Machine-learning estimates, not calculations

formula	functional	remark	W_sep [J m⁻²]
WC(10-10) on a CaMg2As2(0001) substrate	surrogate r²SCAN+rVV10	this method failed a lab check: work of separation	1.33
Co2B(101) on a HoTe(100) substrate	surrogate r²SCAN+rVV10	-	2.29
tetragonal MoO2(001) on an YCo5(10-10) substrate	surrogate r²SCAN+rVV10	-	2.72
Pt(100) on a BaSe(100) substrate	surrogate r²SCAN+rVV10	this method failed a lab check: work of separation	1.52
Nb(110) on W-ended W2B(001) (CuAl2 structure)	surrogate r²SCAN+rVV10	this method has passed no lab check, and failed one on pairs that react	5.7
Hf5Si3(0001) on a MgBe2N2(0001) substrate	surrogate r²SCAN+rVV10	this method failed a lab check: work of separation	1.74
PdTe2(0001) on a CoSi(111) substrate	surrogate r²SCAN+rVV10	-	1.94
MoB(110)/Cd(0001) interface	surrogate r²SCAN+rVV10	this method has passed no lab check, and failed one on pairs that react	1.89
Fm-3m Ag(110) on Fdd2 Au2O3(110)	surrogate r²SCAN+rVV10	this method failed a lab check: work of separation	2.89
Mo2N(100)/Sr(111) interface	surrogate r²SCAN+rVV10	this method has passed no lab check, and failed one on pairs that react	1.76
MnPd(001) on a Ti2C(100) substrate	surrogate r²SCAN+rVV10	-	3.33
bcc W(100) on a Tm(0001) substrate	surrogate r²SCAN+rVV10	-	3.93
CaWO4(001)/Cu(111) interface	surrogate r²SCAN+rVV10	this method failed a lab check: a work of adhesion's change between two substrates	0.53
baddeleyite-structured HfO2(001)/Cu(001) interface	surrogate r²SCAN+rVV10	this method failed a lab check: a work of adhesion's change between two substrates	1.28
Ni(111) on an Ag3Sn(001) substrate	surrogate r²SCAN+rVV10	-	2.62
Ti2O3(11-20) on a RuB2(001) substrate	surrogate r²SCAN+rVV10	-	3.09
MoC(10−11)/Pd(111) interface	surrogate r²SCAN+rVV10	this method has passed no lab check, and failed one on pairs that react	4.09
Al(111) on a ScPt3(100) substrate	surrogate r²SCAN+rVV10	-	4.66
P63/mmc TiSe(10-10) on Pm-3m TbMg(100)	surrogate r²SCAN+rVV10	-	2.07
ScS(100) on an Au(100) substrate	surrogate r²SCAN+rVV10	-	1.8
IrO2(110) on a TiRu(110) substrate	surrogate r²SCAN+rVV10	-	5.07
Fm-3m PrH2(111) on P312 SrGeTeO6(11-20)	surrogate r²SCAN+rVV10	this method failed a lab check: work of separation	2.32
ErSb(100) on an InBi(001) substrate	surrogate r²SCAN+rVV10	-	0.55
Zr2Ni(101) on a Rh(100) substrate	surrogate r²SCAN+rVV10	-	5.33
CaO(100) on an InN(10-10) substrate	surrogate r²SCAN+rVV10	-	1.07
PdCoO2(0001) on a Cu2CdGeSe4(001) substrate	surrogate r²SCAN+rVV10	this method failed a lab check: work of separation	2.14
TaS2(0001) on a PbSe(111) substrate	surrogate r²SCAN+rVV10	this method failed a lab check: work of separation	0.47
Cmcm CaAg(111) on Pm-3m YAg(110)	surrogate r²SCAN+rVV10	-	1.6
FePd(101) on a WSi2(110) substrate	surrogate r²SCAN+rVV10	-	3.84
ErSb(100) on a WC(10-10) substrate	surrogate r²SCAN+rVV10	-	2.08
P63/mmc C(0001) on P-3m1 Sm2O2S(0001)	surrogate r²SCAN+rVV10	this method failed a lab check: work of separation	0.24
ScNiBi(110) on a PbS(110) substrate	surrogate r²SCAN+rVV10	-	1.83